The following values are all machine-learning estimates of the named functional's results, rather than calculations or measurements. Some random noise has been added.

The predicted dopant segregation energy (positive if the dopant prefers the semiconductor interior to every interface site) for a substitutional Sn atom sitting between the CoSi2 (fluorite type) film and the Si(110) surface (remark: an idealized interface), using ML-predicted r2SCAN, is 0.0 eV.
ML-predicted HSE06 | the defect in Ge made by adding the Cr interstitial to the vacancy-centred Be2V cluster | neutral-interstitial binding energy | 2.5 eV
As for Sn at a site normally held by Ge at the interface of ZrSi on Ge(110) (remark: an idealized interface), the dopant segregation energy with ML-predicted r2SCAN comes out at -0.6 eV.
Entry for BN (P63/mmc) containing a single S atom replacing N and Sc at an interstitial site as nearest neighbours (remark: all defects neutral): ML-predicted HSE06 defect-pair binding energy = about 1.0 eV.
The ML-predicted r2SCAN prediction for the interface segregation energy (lowest-energy interface site minus semiconductor bulk site) of an interstitial H atom placed at the Sr5Ge3-on-Ge(110) interface (remark: an idealized interface) is -1.1 eV.
The table lists the ML-predicted r2SCAN work of separation for Rh(001) on TiO2(110) (rutile structure) with 9.8e14 atoms/cm² of C between them (remark: not checked against measurements) as about 0.9 J/m2.
For the binding energy (separated minus paired, all defects neutral) for Cr on a host lattice site and an interstitial Nb atom side by side in silicon, the ML-predicted HSE06 value is about 2.68 eV.
Question: For germanium containing one Zr atom in an interstitial position attached to a complex of one vacancy and one In on adjoining lattice sites, what is the neutral-interstitial binding energy in ML-predicted HSE06? Answer: 2.4 eV.
Next is Zn at a site normally held by Si in the interfacial region of Sb/Si(110) (remark: an idealized interface), where ML-predicted r2SCAN puts the solute segregation energy (energy with the dopant at its preferred interface site less that with it in the semiconductor) at -0.56 eV.
For Os(0001) in contact with GeO2(110) (rutile structure) across an interface containing 7.0 atoms of Al per square nanometre (remark: this method failed a lab check: a work of adhesion's change between two substrates), the ML-predicted r2SCAN+rVV10 film-substrate work of separation (including relaxation, with the impurity remaining on the surface where it is more stable) is about 2.0 J/m2.
In the case of Zn on a host lattice site placed at the PtGe2-on-Si(001) interface (remark: an idealized interface), the interface segregation energy (referenced to the dopant inside the semiconductor, negative if the best interface site attracts it) from ML-predicted r2SCAN is -1.4 eV.
The ML-predicted r2SCAN+rVV10 value of the impurity-modified work of separation for a layer of Co(0001) on a substrate of N-ended MoN(11-20) (δ-MoN structure) with 0.33 ML of O sandwiched between them (remark: this method has passed no lab check, and failed one on pairs that react) is about 0.93 J/m².
For the defect in Si made by adding one B atom in an interstitial position to the dopant-decorated vacancy Sn4V, ML-predicted HSE06 gives the interstitial detachment energy (cost of moving the added interstitial far from the cluster, all species neutral) as 4.3 eV.
At the ML-predicted HSE06 level, the pairing energy (isolated neutral defects minus neutral pair, positive if bound) for an interstitial Li atom paired with substitutional F on the O site at nearest-neighbour distance in HfO2 (P21/c) is about 0.10 eV.
The ML-predicted HSE06 value of the pairing energy (isolated neutral defects minus neutral pair, positive if bound) for substitutional Sb next to a substitutional Y atom in germanium is 1.8 eV.
Next is the Pd(111)/Pt-ended PtCoO2(0001) (delafossite structure) stack with H at 1/4 monolayer coverage between the layers (remark: this method has passed no lab check, and failed one on pairs that react), where ML-predicted r2SCAN+rVV10 puts the separation energy per unit area (after relaxation, impurity kept on the side that minimizes the energy) at 3.79 J/m2.
System: a film of Pt(111) on rutile-type IrO2(110) with 8.8 Cl atoms per square nanometre at the interface (remark: not checked against measurements); functional: ML-predicted r2SCAN; relaxed separation work: about 0.77 J/m2.
